Estimates for ideal, clean interfaces

crystal; method; remark; ideal work of separation [J m⁻²]
rhombohedral diyttrium carbide (101̄4)/cubic potassium oxide (110) interface; ML-predicted r2SCAN+rVV10; this method failed a lab check: work of separation; 1.34
orthorhombic zirconium digermanide (010)/cubic titanium carbide (100) interface; ML-predicted r2SCAN+rVV10; -; 2.36